ML-DFT-HSE06 gives the (0001) surface of SrZr(AsO4)2 (P-3m1) (from the bulk band edges) an ionization potential of 6.59 eV.
ML-r²SCAN+rVV10 predicts that MgAl2Se2S2 (R-3m) (remark: without LO-TO splitting) has a highest zone-center phonon of 567 cm-1.
ML-DFT-r2SCAN predicts that V3Mg on amorphous SiO2 (remark: a learned potential made the glass; this method failed a lab check) has an effective work function of 3.39 eV.
ML-r²SCAN+rVV10 gives Ba2Na2CaGa2Bi6Se16 (P-1) a formation energy of -1.00 eV/atom.
ML-r²SCAN with HSE06's shift gives a-Pb–Te–S (35 at.% Pb, 51 at.% Te and 14 at.% S) (remark: a learned potential made the glass; this method failed a lab check) a predicted Tauc gap of 0.89 eV.
ML-r²SCAN+rVV10 with HSE06 band edges predicts that the interface between V (110) and KMgF<sub>3</sub> (110) has an electron barrier of 2.81 eV.
ML-r²SCAN+rVV10 gives AgScSe<sub>2</sub> (10-12) covered by NiB (010) (remark: this method failed a lab check) a work of separation of 1.19 J/m².
ML-r²SCAN+rVV10 predicts that tetragonal Ag<sub>2</sub>O<sub>4</sub>RbV (I-42m, #121) has an electron effective mass of 0.84 m_e.
ML-r²SCAN+rVV10 with HSE06 band edges predicts that Mo at the vanadium position in cubic GaSe<sub>4</sub>Te<sub>4</sub>V<sub>4</sub> (F-43m, #216) (remark: further charges may be stable) has a transition level above valence band (+1/0) of 0.71 eV.
ML-r²SCAN+rVV10 predicts that Ca4Bi2Al8Te13 (I-4) has a bulk modulus of 29.3 GPa.
ML-r²SCAN+rVV10 gives a-Zn<sub>0.32</sub>Sn<sub>0.31</sub>Al<sub>0.22</sub>In<sub>0.15</sub>O<sub>x</sub> (remark: a learned potential made the glass) a formation energy of -2.03 eV/atom.
an ML model of the study of adsorption in HSE06 (starting from r²SCAN's structures) predicts that a trigonal Fe<sub>8</sub>W<sub>3</sub>Zr(10-10) slab (P3m1, #156) has an adsorption energy of O by HSE06 of -2.27 eV.
ML-r²SCAN+rVV10 gives monoclinic ClH<sub>10</sub>N<sub>3</sub>PdSi<sub>14</sub> (C2/c, #15) an electron effective mass of 1.27 m_e.
ML-r²SCAN+rVV10 with HSE06 band edges gives a film of cubic CsPbBr<sub>3</sub> (100) on SnF<sub>3</sub> (100) a valence offset (film less substrate) of 2.61 eV.
ML-r²SCAN+rVV10 with HSE06 band edges predicts that a film of SrGeTeO<sub>6</sub> (0001) on 6H SiC (10-10) has a valence offset (film less substrate) of -2.48 eV.
ML-r²SCAN+rVV10 predicts that the interface between Ag (001) and Si-ended RuSi (111) (remark: this method failed a lab check) has a work of separation of 2.21 J/m².
ML-HSE06 on a learned potential's paths gives migration of the As vacancy in monoclinic As<sub>4</sub>Ga<sub>2</sub>Sr<sub>3</sub> (C2/c, #15) (ion charge: -3, path: the easiest) a migration barrier of 0.86 eV.
ML-DFT-r2SCAN predicts that largely disordered RuNb on amorphous HfO2 with 4.5 O/nm² between them (remark: a learned potential made the glass) has a unrelaxed work of separation of 3.35 J/m².
ML-DFT-r2SCAN gives tetragonal Cd<sub>2</sub>Er<sub>2</sub>Pd<sub>2</sub>TlZn<sub>2</sub> (P4/mbm, #127) a shear modulus of 31.0 GPa.
ML-r²SCAN+rVV10 predicts that monoclinic Br<sub>2</sub>CdH<sub>12</sub>N<sub>2</sub>Si<sub>12</sub> (C2/c, #15) has an electron effective mass of 1.45 m_e.
ML-r²SCAN+rVV10 gives monoclinic Ca<sub>3</sub>Se<sub>6</sub>Sn (P2<sub>1</sub>/m, #11) a formation energy of -1.45 eV/atom.
ML-DFT-r2SCAN predicts that CuRu on amorphous SiO2 (remark: a learned potential made the glass; this method failed a lab check) has an effective work function of 4.11 eV.
ML-DFT-r2SCAN predicts that hexagonal O<sub>7</sub>Rb<sub>3</sub>ScSi<sub>2</sub> (P6<sub>3</sub>/mmc, #194) (at T = 300 K) has an isotopically pure lattice thermal conductivity of 2.78 W/(m K).
ML-r²SCAN+rVV10 predicts that trigonal KPrSe<sub>3</sub>Sn (P3m1, #156) (remark: without LO-TO splitting) has a highest zone-center phonon of 177 cm-1.
ML-DFT-r2SCAN gives the (20-23) hexagonal intermetallic Ir3Sn2Bi surface (P6/mmm) a surface energy of 1.27 J/m2.
ML-r²SCAN with HSE06 band edges gives a native Ti interstitial in monoclinic Nb<sub>6</sub>NiO<sub>16</sub>Ti (C2/m, #12) (at the defect's most favorable μ limit) (remark: further charges may be stable) a formation energy with Fermi level in mid gap of 1.93 eV.
ML-DFT-r2SCAN predicts that rhombohedral ordered Ba<sub>0.75</sub>Ca<sub>0.25</sub>Ge<sub>2</sub> (R32, #155) has a bulk modulus of 44.6 GPa.
ML-DFT-r2SCAN gives monoclinic Bi<sub>2</sub>CsO<sub>5</sub>Rb<sub>3</sub> (Cm, #8) a shear modulus of 9.9 GPa.
ML-r²SCAN+rVV10 gives a-GeSnGaO<sub>x</sub> (Ge:Sn:Ga = 80:13:7) (remark: a learned potential made the glass) a density of 4.08 g/cm³.
ML-r²SCAN+U gives trigonal CrO<sub>6</sub>ReSr (P312, #149) a hole mass of 6.4 m_e.
ML-DFT-r2SCAN gives Y2Mg4Ta15C19Se (P21/c) a formation energy of -0.62 eV/atom.
ML-r²SCAN+rVV10 predicts that triclinic Mg<sub>3</sub>Rb<sub>2</sub>S<sub>6</sub>Te<sub>7</sub>Y<sub>6</sub> (P-1, #2) (remark: without LO-TO splitting) has a highest zone-center phonon of 357 cm-1.